Estimated by a model fitted to DFT

At the estimated r2SCAN+rVV10 level, F-43m AlAs(111)A on R3m Sb2TeSe2(0001) shows an interfacial work of separation of 0.48 J/m2.
According to estimated r2SCAN+rVV10, Pt3Sn(111) on CaWO4(112) (scheelite structure) (remark: this method failed a lab check: a work of adhesion's change between two substrates) has an interfacial work of separation of 0.66 J/m2.
According to estimated r2SCAN+rVV10, CrB-type VB(101) with a Fe(110) overlayer (remark: this method has passed no lab check, and failed one on pairs that react) has an interfacial work of separation of 4.9 J/m2.
According to estimated r2SCAN+rVV10, SiGe(110) deposited on YPtSb(110) has an interfacial work of separation of 1.87 J/m2.